Compound; Space group; Theory; Elastic constant C11 [GPa]
orthorhombic FeCoP₂; Pmn2₁; ML-r²SCAN; 394
monoclinic Mg₆As₃P; P2₁/c; ML-r²SCAN+rVV10; 90
NiAg3Ge4; Pm; ML-r²SCAN; 125
C12H10I4Hg2N4; P-1; ML-r²SCAN+rVV10; 21
ORh5In4; P-3m1; ML-r²SCAN; 269
tetragonal Nb₄RuNi₄P₄; I4/m; ML-r²SCAN; 362
orthorhombic BaDyGaO₄; P2₁2₁2₁; ML-r²SCAN; 193
orthorhombic Ti₃Mn₂RuSi₃; Amm2; ML-r²SCAN; 327
C12H10Cl2CdN4S2; C2/c; ML-r²SCAN+rVV10; 26
monoclinic BeWO₄ (beryllium tungstate); C2/c; ML-r²SCAN+rVV10; 144
monoclinic La₃GaSn₂; P2₁/m; ML-r²SCAN; 96
Ca6Al3CdPt11; P4mm; ML-r²SCAN; 168
tetragonal V₃Co₂Pd₂Cu; P4/mmm; ML-r²SCAN; 274
trigonal Ca₂AgZn₃As₄; P-3m1; ML-r²SCAN; 112
rhombohedral Ni₃Si₄; R-3m; ML-r²SCAN; 260
ZrIr3Ga2; P6/mmm; ML-r²SCAN; 374
cubic Gd₆SnSb; Pm-3; ML-r²SCAN; 94
tetragonal Mg₄TeIn₃; P4/mmm; ML-r²SCAN; 64
Pd3OAl3Si; Pmm2; ML-r²SCAN; 215
orthorhombic La₄AsO₃; Pmm2; ML-r²SCAN+rVV10; 157
tetragonal YGa₂₈Ni₂₁Pd₁₀; P4₂/mmc; ML-r²SCAN; 221
triclinic AlCrScO₆; P1; ML-r²SCAN+U and HSE06; 233
rhombohedral K₃LiZr₃S₈; R-3m; ML-r²SCAN+rVV10; 106
orthorhombic V₂Pd₄Au₃; Immm; ML-r²SCAN; 233
CaTa3O6; Immm; ML-r²SCAN; 395
tetragonal BaGa₂Se₄; I422; ML-r²SCAN+rVV10; 48
orthorhombic Cs₃OF; Pnma; ML-r²SCAN+rVV10; 35
monoclinic NaCaVGe₂Ir₆; C2; ML-r²SCAN; 296
orthorhombic Mg₆ZnO₈; Cmcm; ML-r²SCAN; 291
orthorhombic LaMg₂Ga₂; Pca2₁; ML-r²SCAN; 100
orthorhombic Ni₁₁Ge₅P₄O₃₄; Cmce; ML-r²SCAN+U; 280
orthorhombic Zn₂Al₂PN₅; Cmc2₁; ML-r²SCAN+rVV10; 385